Estimated by a model fitted to DFT

formula & symmetry & system & method & stabilization energy of the pair in Ge_Mg(-2) + Y_Mg(0) + e⁻ → Ge_Mg–Y_Mg(-3) [eV] \\
\hline
MgO & Fm-3m & yttrium replacing a magnesium atom beside germanium replacing a magnesium atom & estimated HSE06 & 1.27 \\